Estimates from a network trained on simulations for known or invented materials.

crystal & theory & remark & electron barrier height [eV] \\
\hline
1L-PtS₂ on an aluminum(110) electrode & ML-r²SCAN+rVV10 with HSE06 band edges & this method failed a lab check & 1.0 \\